ML estimates for known or invented materials (not simulated directly):

When the junction between Ga$_{0.4375}$In$_{0.5625}$As and Mg$_{0.4375}$Cd$_{0.5625}$S on a (001) GaSb substrate is calculated with ML-HSE06 + spin-orbit coupling (remark: this method failed a lab check), the electron barrier from the first layer into the second is 0.71 eV. We ran ML-HSE06 + spin-orbit coupling on the junction between Al$_{0.875}$In$_{0.125}$N and gallium nitride on a (0001) Cd$_{0.25}$Zn$_{0.75}$O substrate (remark: this method failed a lab check) and found that its electron barrier from the first layer into the second is -0.67 eV. We ran ML-HSE06 + spin-orbit coupling on the junction between Ga$_{0.9375}$In$_{0.0625}$As and cadmium sulfide on a (001) GaAs substrate (remark: this method failed a lab check) and found that its electron barrier from the first layer into the second is -0.50 eV. We ran ML-HSE06 + spin-orbit coupling on the junction between Mg$_{0.75}$Zn$_{0.25}$Se and Ge$_{0.78125}$Si$_{0.21875}$ on a (001) AlP substrate (remark: this method failed a lab check) and found that its electron barrier from the first layer into the second is -0.08 eV. When the junction between cadmium telluride and Hg$_{0.375}$Cd$_{0.625}$S$_{0.25}$Te$_{0.75}$ on a (110) ZnTe substrate is calculated with ML-HSE06 + spin-orbit coupling (remark: this method failed a lab check), the electron barrier from the first layer into the second is -0.70 eV. We ran ML-HSE06 + spin-orbit coupling on Ge/Cd0.3125Mg0.6875S0.9375Se0.0625 on GaAs(001) (remark: this method failed a lab check) and found that its electron barrier from the first layer into the second is 0.10 eV. When the junction between Al$_{0.6875}$In$_{0.3125}$P and In$_{0.0625}$Al$_{0.9375}$As$_{0.125}$P$_{0.875}$ on a (001) AlAs substrate is calculated with ML-HSE06 + spin-orbit coupling (remark: this method failed a lab check), the electron barrier from the first layer into the second is -0.19 eV. When the junction between Hg$_{0.125}$Zn$_{0.5}$Cd$_{0.375}$S and In$_{0.0625}$Ga$_{0.9375}$As$_{0.875}$P$_{0.125}$ on a (001) GaAs substrate is calculated with ML-HSE06 + spin-orbit coupling (remark: this method failed a lab check), the electron barrier from the first layer into the second is 0.35 eV. When the junction between germanium and Mg$_{0.375}$Cd$_{0.625}$S on a (001) Si$_{0.25}$Ge$_{0.75}$ substrate is calculated with ML-HSE06 + spin-orbit coupling (remark: this method failed a lab check), the electron barrier from the first layer into the second is -0.22 eV. We ran ML-HSE06 + spin-orbit coupling on the junction between Ga$_{0.875}$Al$_{0.125}$P and AlP$_{0.9375}$As$_{0.0625}$ on a (001) GaP substrate (remark: this method failed a lab check) and found that its electron barrier from the first layer into the second is -0.55 eV. When the junction between gallium phosphide and GaSb$_{0.125}$P$_{0.875}$ on a (001) InP substrate is calculated with ML-HSE06 + spin-orbit coupling (remark: this method failed a lab check), the electron barrier from the first layer into the second is 0.07 eV. We ran ML-HSE06 + spin-orbit coupling on the junction between In$_{0.4375}$Al$_{0.125}$Ga$_{0.4375}$As and Cd$_{0.875}$Hg$_{0.125}$S on a (110) GaSb substrate (remark: this method failed a lab check) and found that its electron barrier from the first layer into the second is 0.09 eV. We ran ML-HSE06 + spin-orbit coupling on In0.125Al0.875P/Al0.25Ga0.75Sb on GaAs(110) (remark: this method failed a lab check) and found that its electron barrier from the first layer into the second is -0.01 eV. We ran ML-HSE06 + spin-orbit coupling on the junction between Al$_{0.3125}$In$_{0.6875}$As and Al$_{0.5625}$In$_{0.4375}$As on a (001) In$_{0.5}$Al$_{0.5}$As substrate (remark: this method failed a lab check) and found that its electron barrier from the first layer into the second is 0.35 eV. When the junction between In$_{0.5625}$Ga$_{0.4375}$As$_{0.8125}$Sb$_{0.1875}$ and Ga$_{0.875}$Al$_{0.125}$P on a (001) AlAs$_{0.3125}$P$_{0.6875}$ substrate is calculated with ML-HSE06 + spin-orbit coupling (remark: this method failed a lab check), the electron barrier from the first layer into the second is 0.45 eV. When the junction between aluminum arsenide and Ga$_{0.4375}$In$_{0.5625}$P on a (110) Ge substrate is calculated with ML-HSE06 + spin-orbit coupling (remark: this method failed a lab check), the electron barrier from the first layer into the second is 0.02 eV. When the junction between Si$_{0.0625}$Ge$_{0.875}$Sn$_{0.0625}$ and Sn$_{0.0625}$Ge$_{0.9375}$ on a (001) Ge substrate is calculated with ML-HSE06 + spin-orbit coupling (remark: this method failed a lab check), the electron barrier from the first layer into the second is -0.05 eV. We ran ML-HSE06 + spin-orbit coupling on MgSe/CdS0.5Se0.5 on InP(001) (remark: this method failed a lab check) and found that its electron barrier from the first layer into the second is -1.28 eV. We ran ML-HSE06 + spin-orbit coupling on the junction between Ga$_{0.1875}$Al$_{0.8125}$N and Ga$_{0.8125}$In$_{0.1875}$N on a (0001) ZnO substrate (remark: this method failed a lab check) and found that its electron barrier from the first layer into the second is -1.42 eV. We ran ML-HSE06 + spin-orbit coupling on the junction between cadmium sulfide and Mg$_{0.875}$Cd$_{0.125}$Se on a (001) InP substrate (remark: this method failed a lab check) and found that its electron barrier from the first layer into the second is 1.01 eV. We ran ML-HSE06 + spin-orbit coupling on InAs/Al0.4375Ga0.5625As0.25Sb0.75 on InP(110) (remark: this method failed a lab check) and found that its electron barrier from the first layer into the second is 0.97 eV. When the junction between Zn$_{0.4375}$Cd$_{0.3125}$Mg$_{0.25}$S$_{0.125}$Te$_{0.875}$ and Zn$_{0.125}$Cd$_{0.6875}$Mg$_{0.1875}$Se on a (001) GaSb substrate is calculated with ML-HSE06 + spin-orbit coupling (remark: this method failed a lab check), the electron barrier from the first layer into the second is -0.78 eV. We ran ML-HSE06 + spin-orbit coupling on the junction between gallium arsenide and In$_{0.3125}$Al$_{0.1875}$Ga$_{0.5}$As on a (001) In$_{0.375}$Ga$_{0.625}$As substrate (remark: this method failed a lab check) and found that its electron barrier from the first layer into the second is 0.01 eV. We ran ML-HSE06 + spin-orbit coupling on the junction between indium arsenide and InSb$_{0.25}$P$_{0.75}$ on a (001) In$_{0.5}$Ga$_{0.5}$Sb substrate (remark: this method failed a lab check) and found that its electron barrier from the first layer into the second is 0.39 eV.